Crystal, Method, ρ [g/cm³]
a-Sb42Se27Si6Te25, an ML model of a learned potential, 5.32
amorphous As92Al8 oxynitride with 36% N, an ML model of a learned potential, 3.94
amorphous Sr62Si38 oxide, an ML model of a learned potential, 3.86
amorphous As29Sb8Si11Se23S29, an ML model of a learned potential, 3.46
a-Mg0.58Si0.2Al0.13Y0.09O1.31, an ML model of a learned potential, 3.13
a-Sb17Se8Si40Te35, an ML model of a learned potential, 4.44
a-Si0.84Sc0.16OxNy (N/(N+O) = 0.19), an ML model of a learned potential, 2.59
a-Ge3S24Sn4Te69, an ML model of a learned potential, 5.13